compound; theory; remark; electron barrier height [eV]
monolayer Sb2Te3 on Bi(0001); ML-r²SCAN+rVV10 with HSE06 band edges; this method failed a lab check; -0.2